A fitted model's guesses:

amorphous Sr53Si47 oxynitride with 25% N | an ML model of a learned potential | density: 3.8 g/cm³
amorphous Si18Ge4Se71S7 | an ML model of a learned potential | density: 3.3 g/cm³